Compound & Symmetry & Case & Functional & Remark & Result \\
\hline
P21212 Pd7Se4(100) on P3121 GeO2(10-10) & - & - & ML-r2SCAN+rVV10 & this method failed a lab check & work of separation 1.60 J/m² \\
orthorhombic Ba2TbTaO6 & Pnma, orthorhombic & - & ML-r²SCAN & - & static dielectric constant 36.6 \\
Gd$_{5}$Zn$_{2}$Co$_{12}$Ag$_{8}$Au$_{3}$ & C2/m & - & ML-r²SCAN & - & bulk modulus 110 GPa \\
β-Al1.5In0.5O3/β-Ga2O3 on β-Al0.75In0.5Ga0.75O3(001) & - & - & an ML model of a dielectric-dependent hybrid+SOC & this method failed a lab check & hole barrier from the first layer into the second -0.34 eV \\
ordered Tl$_{3}$GeTe$_{1.5}$S$_{0.5}$ & P3m1 & - & ML-r2SCAN+rVV10 & - & shear modulus 14.5 GPa \\
silver & Fm$\bar{3}$m & dilute solid solution of tantalum & ML-r²SCAN & - & heat of solution from its element 2.21 eV \\
CaU$_{2}$Fe$_{5}$O$_{13}$ & P1 & - & ML-r2SCAN+U and HSE06 & - & static dielectric constant 22.0 \\
PaFeRu$_{2}$ & I4/mmm & - & ML-r²SCAN & - & resistivity at 300 K 36.3 μΩ cm \\
triniobium aluminide & Pm$\bar{3}$n & (210) surface & ML-r²SCAN & - & work function 4.09 eV \\
MgS/Si$_{1-x}$Ge$_{x}$ (x = 0.46875) heterojunction, strained to GaAs (110) & - & - & ML-HSE06+SOC & this method failed a lab check & electron barrier from the first layer into the second -0.56 eV \\
MgTi4B4N3 & P-3m1 & - & ML-r²SCAN & - & resistivity at 300 K 34.4 μΩ cm \\
Hf$_{3}$CdN & Imma & (101) surface & ML-r²SCAN & - & surface energy 1.85 J/m2 \\